Estimated by a model fitted to DFT

compound & method & remark & work of separation (WoS) [J m⁻²] \\
\hline
BaI2 (001)/InF3 (0001) & estimated r2SCAN+rVV10 & - & 0.6 \\
Ir (100)/LaMg (110) & estimated r2SCAN+rVV10 & - & 4.6 \\
Si (111)/CdCl2 (0001) & estimated r2SCAN+rVV10 & - & 0.3 \\
P-6m2 MoP(10-11) on P63mc BeO(10-10) & estimated r2SCAN+rVV10 & this method failed a lab check: work of separation & 1.6 \\
RuB2 (001)/Mg2PN3 (100) & estimated r2SCAN+rVV10 & this method failed a lab check: work of separation & 1.8 \\
Ca2SiO4 (100)/tetragonal GeO2 (101) & estimated r2SCAN+rVV10 & - & 0.6 \\
Ir2P (100)/Ni3Sn4 (100) & estimated r2SCAN+rVV10 & - & 4 \\
ZrRu (100)/NbSe2 (0001) & estimated r2SCAN+rVV10 & - & 3.1 \\
TaGe2 (10-10)/NbAs2 (20-1) & estimated r2SCAN+rVV10 & - & 2.3 \\
Rh (110)/CuAlSe2 (101) & estimated r2SCAN+rVV10 & this method failed a lab check: work of separation & 2.3 \\
TbHg (111)/Li3As (0001) & estimated r2SCAN+rVV10 & this method failed a lab check: work of separation & 1.3 \\
LiPb (10-11)/YB4 (001) & estimated r2SCAN+rVV10 & - & 3 \\